compound & space group & functional & remark & result \\
\hline
Sc$_{6}$RuCu$_{5}$ & #65 & ML-r2SCAN & - & minimum reflectance of the dip 34.9 % \\
C2/m TaSb2(10-1) on P-3m1 BaMg2P2(10-11) & - & ML-r²SCAN+rVV10 with HSE06 band edges & this method failed a lab check & Schottky barrier Φ$_{p}$ 0.63 eV \\
Ba$_{5}$Pt$_{2}$Zn$_{5}$ & #12 & ML-r2SCAN & - & volume-specific absorption cross-section σ$_{abs}$/V of a small sphere in H₂O (700–1350 nm) 7.15 μm²/μm³ \\
Nb2BiPbSe4I2Br & I-42d & ML-r²SCAN+rVV10 & - & E$_{coh}$ per atom 3.86 eV atom⁻¹ \\
CsMgBrCl$_{2}$ & #127 & ML-r²SCAN+rVV10 & - & total magnetic moment per atom 0.000 Bohr magnetons per atom \\
Sr$_{8}$Ga$_{3}$Cu$_{16}$Ag$_{3}$AuO$_{9}$ & #6 & ML-r2SCAN & - & ε$_{2}$ at 633 nm 9.7 \\
TaNi$_{3}$Zn$_{2}$ & #123 & ML-r2SCAN & - & spin-orbit-corrected formation energy per atom -0.24 eV atom⁻¹ \\
PdRhSe3S2 & Cmcm & ML-r²SCAN+rVV10 & - & minimum reflectance of the dip 43.3 % \\